Estimated by a model fitted to DFT

crystal & functional & work of separation [J/m²] \\
\hline
fcc Al(100)/cubic LaPt$_{2}$(100) stack & ML-estimated r²SCAN+rVV10 & 3.26 \\